Values estimated by a neural network for real and hypothetical materials (not simulated directly)

ML-DFT-r2SCAN gives a-HfO2 with an Os3Fe overlayer (remark: a learned potential made the glass; this method failed a lab check) an effective workfunction Φ_eff of 4.4 eV.
ML-DFT-r2SCAN predicts that a-Al2O3 with a crystalline Nb3ZrC4 overlayer, interfacial oxygen 2 nm⁻² (remark: a learned potential made the glass; this method failed a lab check) has an effective workfunction Φ_eff of 4.0 eV.
ML-DFT-r2SCAN predicts that a-ZrO2 with a largely disordered Sr3Ag overlayer, interfacial oxygen 7 nm⁻² (remark: a learned potential made the glass; this method failed a lab check) has an effective workfunction Φ_eff of 3.6 eV.
ML-DFT-r2SCAN predicts that Ni3Pb on amorphous HfO2 with 7 O/nm² between them (remark: a learned potential made the glass; this method failed a lab check) has an effective workfunction Φ_eff of 5.1 eV.
ML-DFT-r2SCAN predicts that a-HfO2 with a crystalline W3Re overlayer (remark: a learned potential made the glass; this method failed a lab check) has an effective workfunction Φ_eff of 4.1 eV.
ML-DFT-r2SCAN predicts that Cr3W on amorphous HfSiO4 (remark: a learned potential made the glass; this method failed a lab check) has an effective workfunction Φ_eff of 4.2 eV.
ML-DFT-r2SCAN predicts that a-HfO2 with a crystalline Pt3Y overlayer, interfacial oxygen 4.5 nm⁻² (remark: a learned potential made the glass; this method failed a lab check) has an effective workfunction Φ_eff of 5.1 eV.
ML-DFT-r2SCAN predicts that a-ZrO2 with a Hf3Ir overlayer (remark: a learned potential made the glass; this method failed a lab check) has an effective workfunction Φ_eff of 3.7 eV.
ML-DFT-r2SCAN predicts that a-HfO2 with a crystalline Nb3AlN4 overlayer (remark: a learned potential made the glass; this method failed a lab check) has an effective workfunction Φ_eff of 4.0 eV.
ML-DFT-r2SCAN predicts that PtRe on amorphous HfO2 (remark: a learned potential made the glass; this method failed a lab check) has an effective workfunction Φ_eff of 4.6 eV.
ML-DFT-r2SCAN predicts that a-HfSiO4 with a BiTc overlayer (remark: a learned potential made the glass; this method failed a lab check) has an effective workfunction Φ_eff of 4.3 eV.
ML-DFT-r2SCAN gives a-ZrO2 with a Pd3In overlayer, interfacial oxygen 4.5 nm⁻² (remark: a learned potential made the glass; this method failed a lab check) an effective workfunction Φ_eff of 5.6 eV.